These calculated values have been blurred a little, so none is exact

Compound	Symmetry	System	Method	Remark	Result
monoclinic HfO2	P21/c	C on O's site next to Lu on Hf's site	approximate HSE06	the host may rearrange around C_O–Lu_Hf(+5); C_O–Lu_Hf(+5) may not be converged; the host may rearrange around C_O(+6); C_O(+6) may not be converged	E_bind for (C_O–Lu_Hf)^5+ from C_O^6+ + Lu_Hf^1- (positive means attraction) 1.5 eV
4H-SiC	P63mc	Cl on C's site next to Ti on Si's site	approximate HSE06	-	E_bind for (Cl_C–Ti_Si)^1+ from Cl_C^1+ + Ti_Si^0 (positive means attraction) 1.47 eV
α-aluminium oxide	R-3c	Ca_Al–N_O pair	approximate HSE06	Ca_Al–N_O(+4) can rearrange into a lower defect; Ca_Al–N_O(+4) may not be converged; the host may rearrange around Ca_Al–N_O(+4)	E_bind for (Ca_Al–N_O)^4+ from Ca_Al^1+ + N_O^3+ (positive means attraction) 2.01 eV
elemental silicon	-	Zn_Si–Ni_i pair	approximate HSE06	-	E_bind for (Zn_Si–Ni_i)^0 from Zn_Si^0 + Ni_i^0 (positive means attraction) 0.64 eV